Machine-learning estimates for real and hypothetical materials (not simulated directly)

Calculations on CaMgC3 (space group P21/m) with ML-HSE06 yield a predicted band gap of 1.29 eV. Calculations on a ZrGa2/N-terminated diamond (110) Schottky junction with ML-r2SCAN with HSE06 band edges (remark: this method failed a lab check) yield an electron barrier of 2.70 eV. Calculations on amorphous Si83Lu10Zr7 oxide with ML-r2SCAN+rVV10 (remark: a learned potential made the glass) yield a formation energy of -3.07 eV/atom. Calculations on crystalline Ta3AlC4 on amorphous ZrO2 with 4.5 O/nm² between them with ML-r2SCAN (remark: a learned potential made the glass; this method failed a lab check) yield an effective work function of 3.76 eV. Calculations on amorphous Y2O3-doped SiO2 (3.6 mol% Y2O3) with an ML model of a learned potential yield a density of 2.35 g/cm³. Calculations on β-Al1.5Ga0.5O3/β-Al1.25Ga0.75O3 on β-Ga2O3(−201) with an ML model of a dielectric-dependent hybrid + SOC (remark: this method failed a lab check) yield an electron barrier from the first layer into the second of -0.18 eV. Calculations on cobalt containing dissolved lithium at 600 kelvin with ML-r2SCAN yield a free energy of segregation to grain boundaries of -0.24 eV. Calculations on KGe3TaO9 (space group P-6c2) with ML-r2SCAN yield a hole mass of 4.1 m_e.